# Predictions of a model fitted to DFT

CuTa2S4 (Pmc21), (120) surface
functional: ML-r²SCAN
E$_{ads}$(H) from r2SCAN: -0.50 eV